ML estimates for possibly hypothetical materials (not calculations).

ML-r²SCAN+rVV10 run on glassy Bi0.36La0.35Te0.23Y0.06O1.62 (remark: a learned potential made the glass) finished: mean bond distance = 2.311 Å
ML-r²SCAN+rVV10 run on glassy In0.55Ba0.31Si0.14O1.42 (remark: a learned potential made the glass) finished: mean bond distance = 2.334 Å
ML-r²SCAN+rVV10 run on amorphous Sb35Ge11Se54 (remark: a learned potential made the glass) finished: mean bond distance = 2.607 Å
ML-r²SCAN+rVV10 run on glassy Ge0.53Ta0.47O2.23 (remark: a learned potential made the glass) finished: mean bond distance = 1.860 Å
ML-r²SCAN+rVV10 run on amorphous Ta36Hf24Si23Zr17 oxide (remark: a learned potential made the glass) finished: mean bond distance = 1.968 Å
ML-DFT-r2SCAN run on melt-quenched amorphous Pd0.48Fe0.4In0.12 (remark: a learned potential made the glass) finished: mean bond distance = 2.704 Å
ML-DFT-r2SCAN run on glassy P0.66Zr0.17B0.17 (remark: a learned potential made the glass) finished: mean bond distance = 2.392 Å
ML-r²SCAN+rVV10 run on glassy Te0.59Ge0.21Se0.15Sb0.05 (remark: a learned potential made the glass) finished: mean bond distance = 2.655 Å
ML-r²SCAN+rVV10 run on amorphous Si88H12 at 2.288 g/cm³ (remark: a learned potential made the glass) finished: mean bond distance = 2.346 Å
ML-DFT-r2SCAN run on melt-quenched amorphous Zn0.54Fe0.34Ta0.12 (remark: a learned potential made the glass) finished: mean bond distance = 2.684 Å
ML-r²SCAN+rVV10 run on glassy Sb0.45S0.31Ge0.13Te0.11 (remark: a learned potential made the glass) finished: mean bond distance = 2.638 Å
ML-r²SCAN+rVV10 run on amorphous H28B47N23Zr2 at 1.897 g/cm³ (remark: a learned potential made the glass) finished: mean bond distance = 1.626 Å
ML-r²SCAN+rVV10 run on amorphous B76H18N6 at 2.274 g/cm³ (remark: a learned potential made the glass) finished: mean bond distance = 1.754 Å
ML-r²SCAN+rVV10 run on glassy Ga0.51Ti0.26Y0.23O1.63 (remark: a learned potential made the glass) finished: mean bond distance = 2.027 Å
ML-r²SCAN+rVV10 run on amorphous Sn64Zr23W13 oxide (remark: a learned potential made the glass) finished: mean bond distance = 2.061 Å
ML-r²SCAN+rVV10 run on melt-quenched amorphous Ga0.35Sb0.34Y0.31 (remark: a learned potential made the glass) finished: mean bond distance = 2.866 Å